ML-r2SCAN meta-GGA gives Pd5Mg2Zn2 in C2/m an interband ε2 (0.5 eV) of 60.